Machine-learning estimates, not calculations

YF3, interstitial Co atoms in charge state +2, orthorhombic; ML-predicted HSE06; energy barrier for diffusion (excluding formation): 1.8 eV
Cu2O (space group Pn-3m), Cr interstitial in the +2 charge state, cuprite; estimated r2SCAN; migration energy: 0.51 eV
La2O3, Co atom at an interstitial site carrying total charge +3, hexagonal; ML-r2SCAN; activation energy for migration: 1.5 eV
GaSb (space group F-43m), migration of interstitial Mn, zinc-blende, charge 0; ML-r2SCAN; migration barrier: 0.4 eV
In2O3 (space group Ia-3), interstitial C diffusion, bixbyite, charge -2; surrogate r2SCAN; rate-limiting migration barrier: 1.97 eV
SiC (space group F-43m), migration of interstitial In, 3C, charge 0; ML-r2SCAN; migration energy: 1.82 eV
β-Ga2O3, C_O bound to a nearest-neighbour O vacancy carrying total charge -2; ML-r2SCAN; diffusion barrier: 3.47 eV
rock-salt MgO, Ti interstitial in charge state +3; surrogate r2SCAN; diffusion barrier: 1.59 eV
Sc2O3 (space group Ia-3), migration of interstitial Mn, bixbyite, charge 0; ML-estimated HSE06; diffusion barrier: 0.84 eV
InGaZnO4 (space group P2/m), P on interstitial sites in the -1 charge state, ordered crystalline; ML-HSE06; diffusion barrier: 1.03 eV
GaAs (space group F-43m), vacancy-mediated Cl_As (V_As partner) [+1], zinc-blende; ML-predicted r2SCAN; migration barrier: 2.58 eV
ZrO2, +2 state of Cr on interstitial sites, monoclinic; ML-estimated r2SCAN; hopping barrier for long-range diffusion: 2.7 eV
TaN, vacancy-assisted Sb on Ta sites (with V_Ta), WC-type; estimated r2SCAN; long-range migration barrier: 3.53 eV
TiO2 (space group P42/mnm), vanadium migration by the interstitial mechanism, rutile, charge +2; surrogate DFT-r2SCAN; migration barrier: 1.58 eV
zinc-blende CdTe, Ge interstitial with charge +2; surrogate r2SCAN; long-range migration barrier: 0.79 eV
Al2O3 (space group R-3c), As_int with charge +1, corundum; ML-estimated r2SCAN; migration enthalpy: 2.19 eV